ML-r2SCAN meta-GGA gives CaUO4 (R-3c) (at 300 K) a lattice thermal conductivity κ_pure of isotopically pure material of 7.5 W/(m·K).
ML-r²SCAN+rVV10 predicts that trigonal Tl2Bi4Se9 (#165) has an average LTC at room temperature excluding isotope scattering, from r2SCAN Boltzmann transport calculations of 0.58 W/(m·K).
ML-r²SCAN+rVV10 gives CsNaLiSb (R-3m) an average LTC at room temperature excluding isotope scattering, from r2SCAN Boltzmann transport calculations of 1.23 W/(m·K).
ML-r2SCAN meta-GGA gives tetragonal Cu2BaSiTe4 (#121) (at a temperature of 300 K) a lattice thermal conductivity κ_pure of isotopically pure material of 1.13 W/(m·K).
ML-r2SCAN meta-GGA gives Al16In7Ga3N26 (C2/c) an average LTC at room temperature excluding isotope scattering, from r2SCAN Boltzmann transport calculations of 36 W/(m·K).
ML-r²SCAN+rVV10 predicts that FrRb2TlNd4Te8 (C2/m) (temperature: 300) has an average LTC at room temperature excluding isotope scattering, from r2SCAN Boltzmann transport calculations of 0.72 W/(m·K).
ML-r2SCAN meta-GGA predicts that hexagonal La2O2S (#194) (at a temperature of 300 K) has a lattice thermal conductivity κ_pure of isotopically pure material of 9.8 W/(m·K).
ML-r2SCAN meta-GGA gives tetragonal GaLi2BTe4 (#82) an average LTC at room temperature excluding isotope scattering, from r2SCAN Boltzmann transport calculations of 5.0 W/(m·K).